Within ML-DFT (r2SCAN), K and Pb on each other's sites in Cs2K2MgGePb2 [Cmcm, no. 63] (charge: 0) is found to have a site-exchange energy for two neighboring atoms of 0.95 eV.

Al3Sc(111) on TiO2(001) (anatase structure) was studied in ML-r2SCAN+rVV10 (remark: this method failed a lab check), where its W_sep equals 1.48 J/m2.

(ZnO)0.54(TiO2)0.46 glass was studied in ML-r2SCAN+rVV10 (remark: a learned potential made the glass), where its formation energy relative to the pure elements equals -2.55 eV atom⁻¹.

Within ML-r2SCAN with HSE06 band edges, the Ga/O-terminated diamond(111) interface (remark: this method failed a lab check) is found to have a Φ_Bn of 4.20 eV.

Within ML-r2SCAN+rVV10, Ta(110) on LiNbO3(11−20) (lithium niobate structure) (remark: this method failed a lab check) is found to have a W_sep of 2.73 J/m2.

A Gd-for-Al substitution (Gd_Al) in Al2O3 [R-3c, no. 167] (growth conditions most conducive to defect formation) was studied in ML-r2SCAN with HSE06 band edges (remark: further charges may be stable), where its formation energy (E_F = E_g/2) equals 2.86 eV.

Within ML-r2SCAN+rVV10 with HSE06 band edges, CaZrO3(010) on Zn2V2O7(110), lattice match 2 is found to have a valence band offset E_v(CaZrO3) − E_v(Zn2V2O7) of 0.25 eV.

Within an ML model of the study of adsorption in HSE06 (starting from r2SCAN's structures), the Ti3V2Si3(11-22) surface [P63/mcm, no. 193] is found to have a HSE06 adsorption energy of OH of -2.23 eV.